Output of a DFT surrogate (not simulated directly).

With ML-r²SCAN+rVV10 with HSE06 band edges, we obtain for L10 MnPt(110) on a hexagonal BaNiO3(10-10) substrate (remark: this method failed a lab check) an Ec − EF at the interface of 0.5 eV.

Calculations on Y5Mg6Nb5Cu20Sb4 in No. 160 with ML-r²SCAN yield a bulk modulus B of 107 GPa.

Calculations on CaIn2Bi2 in No. 194 with ML-r²SCAN (remark: without LO-TO splitting) yield a highest Γ-point phonon frequency of 180 cm⁻¹.

Calculations on orthorhombic ScAlN2(110) [wurtzite (10-10)] on top of orthorhombic FeSe2(010) with ML-r²SCAN+rVV10 with HSE06 band edges yield a valence band lineup (film measured from the substrate) of -1.1 eV.

With ML-r²SCAN with HSE06 band edges, we obtain for the GaN(000-1)/Zr5Si3 interface (remark: this method failed a lab check) an Ec − EF at the interface of 0.7 eV.

Calculations on C2H6BrCuSe in No. 14 with ML-r²SCAN+rVV10 yield an estimated band-gap energy of 2.8 eV.

Calculations on a La dopant on a Rb site (La(Rb)) in RbBeP in No. 129 with ML-HSE06 (remark: further charges may be stable) yield a (0/1+) charge transition level above the VBM of 1.8 eV.

With ML-r²SCAN, we obtain for W0.49B0.44Ta0.07 glass (remark: a learned potential made the glass) a mass density ρm of 15.2 g/cm^3.

With ML-HSE06, we obtain for Mg2AlCr3S8 in No. 58 an estimated band-gap energy of 2.7 eV.

With ML-r²SCAN, we obtain for niobium in aluminum at 450 K a free energy change per solute atom on segregation from the bulk to grain boundaries of -0.4 eV.

With ML-r²SCAN+rVV10 with HSE06 band edges, we obtain for Pm-3m ScRh3(100) on Ama2 Sr2SnS4(010) (remark: this method failed a lab check) an Ec − EF at the interface of 1.0 eV.

With ML-r²SCAN, we obtain for Sr6CuSe2O12 in No. 12 a formation energy from the elements of -2.2 eV per atom.

Calculations on Dy2MgSi2 in P4/mbm with ML-r²SCAN yield an electrical resistivity at 300 K of 33 uOhm cm.

Calculations on Ca18Al14Au7 in No. 82 with ML-r²SCAN yield an estimated band-gap energy of 0.0 eV.

Calculations on the (001) K2VF7 surface in No. 14 with ML-r²SCAN yield a γ_surf of 0.2 J/m^2.

Calculations on the (211) LiSrZnAlO4 surface in No. 82 (from the bulk band edges) with ML-r²SCAN yield an ionization potential of 5.6 eV.

With ML-DD-RSH-CAM, we obtain for Ga on Ba's site in BaGa2O4 in Fd-3m (remark: further charges may be stable) a (0/1+) charge transition level above the VBM of 4.4 eV.

Calculations on Sc3Ga2Ge3Pd4Au2 in No. 107 with ML-r²SCAN yield a plasma frequency ωp of 3.6 eV.

Calculations on the (103) surface of KBiCu2S3 in P-1 (from the bulk band edges) with ML-r²SCAN+rVV10 yield an ionization potential of 4.3 eV.

Calculations on CuInGeSe4 in No. 1 with ML-r²SCAN+rVV10 yield a shear modulus of elasticity of 21 GPa.

With ML-r²SCAN, we obtain for TmAgSe2 in No. 19 an ion-clamped dielectric constant (r²SCAN) of 7.7.

With ML-r²SCAN+rVV10, we obtain for aluminum boron oxynitride glass (Al0.76B0.24O1.348N0.101) (remark: a learned potential made the glass) a mass density ρm of 2.9 g/cm^3.

With ML-r²SCAN, we obtain for Nb5O6 in No. 193 a mean linear CTE at room temperature of 6 ×10⁻⁶ K⁻¹.

With ML-r²SCAN+rVV10 with HSE06 band edges, we obtain for tetragonal ZrH2(112) on an orthorhombic Sb2Se3(100) substrate (remark: this method failed a lab check) an Ec − EF at the interface of 0.3 eV.